Surrogate-model predictions for possibly hypothetical materials

VPd4Pt3 (Immm) by ML-r2SCAN, quasi-harmonic to first order => r²SCAN orientation-averaged coefficient of linear thermal expansion at 300 K 10.7 ppm/K
monoclinic Rb₅ErW₄O₁₆ (P2/c) by ML-r²SCAN (remark: 4f levels left out) => estimated band gap 4.65 eV
Ca on Ga2AsP(110) by ML-r²SCAN => interfacial energy -2.83 J m-2
monoclinic Rb₂KBP₂ (C2/c) by ML-r2SCAN+rVV10 (remark: without LO-TO splitting) => highest phonon wavenumber at q = 0 (without LO–TO splitting) 1160 cm-1
As12O25 (Pmn21) by ML-r2SCAN+rVV10 => estimated band gap 3.44 eV
monoclinic V₃In₄ (C2/m) by ML-r²SCAN => shear modulus G 49 GPa
AgMg(110) on LaOCl(001) (matlockite structure) by ML-r2SCAN+rVV10 with HSE06 band edges => n-type Schottky barrier height 1.27 eV
amorphous Fe₇₆Y₁₁Si₁₃ by ML-r²SCAN (remark: a learned potential made the glass) => energy of formation ΔEf -0.03 eV/atom
amorphous (SiO₂)₀.₇₉(WO₃)₀.₂₁ by ML-r2SCAN+rVV10 (remark: a learned potential made the glass) => elastic modulus (E) 53 GPa
RbK4CoAs2 (P63/mmc) by ML-r2SCAN+rVV10 => estimated band gap 0.43 eV
rhombohedral YAB (R32), Au replacing Al by ML-HSE06 (remark: further charges may be stable) => (0/1−) CTL above the VBM 3.49 eV
rhombohedral BeSn₄HgBr₁₀ (R3̄m) by ML-r2SCAN+rVV10 => formation energy from the elements -0.76 eV/atom
tetragonal aluminum fluoride (P4₂/m) by ML-r²SCAN => ion-clamped dielectric constant 1.89
monoclinic Ac₂AlInSe₂O₄ (P2₁/m), O vacancy (V(O)) diffusion, ion charge: -2, path: the easiest by ML-HSE06 on a learned potential's paths => migration barrier 0.59 eV
amorphous 40.3ZnO-17.4Al2O3-16.8Ga2O3-25.5HfO2 (mol%) by ML-r2SCAN+rVV10 (remark: a learned potential made the glass) => energy of formation ΔEf -2.60 eV/atom
cubic Zr₃ZnO (Pm3̄m), (211) slab by an ML model of the study of adsorption in HSE06 (starting from r2SCAN's structures) => ΔE_ads(HCOO) at the HSE06 level -3.67 eV